{"formula": "AlPSe3S", "sg": "P1, no. 1", "case": "300 K", "xc": "ML-r2SCAN+rVV10", "isochoric heat capacity [MJ/(m³ K)]": 1.46}
{"formula": "BaY2Te4", "sg": "C2, no. 5", "case": "300 K", "xc": "ML-r2SCAN+rVV10", "isochoric heat capacity [MJ/(m³ K)]": 1.12}
{"formula": "Mn2SiS4", "sg": "Pnma, no. 62", "case": "300 K", "xc": "ML-r2SCAN+U", "isochoric heat capacity [MJ/(m³ K)]": 1.84}
{"formula": "Na2NpMgN4", "sg": "P2/m, no. 10", "case": "300 K", "xc": "ML-r2SCAN", "isochoric heat capacity [MJ/(m³ K)]": 2.63}
{"formula": "HgZn2Se2S", "sg": "Cmc2_1, no. 36", "case": "300 K", "xc": "ML-r2SCAN+rVV10", "isochoric heat capacity [MJ/(m³ K)]": 1.67}
{"formula": "ordered ScSn0.5Ge0.5N2", "sg": "C2, no. 5", "case": "300 K", "xc": "ML-r2SCAN", "isochoric heat capacity [MJ/(m³ K)]": 2.39}
{"formula": "AlTlB3As3O15", "sg": "P-1, no. 2", "case": "300 K", "xc": "ML-r2SCAN", "isochoric heat capacity [MJ/(m³ K)]": 2.41}
{"formula": "Gd3AlVS7", "sg": "P3_121, no. 152", "case": "300 K", "xc": "ML-r2SCAN+rVV10", "isochoric heat capacity [MJ/(m³ K)]": 1.77}